Within ML-r2SCAN, V3Ru4Si in R-3m is found to have a plasma frequency ω_p of 2.77 eV.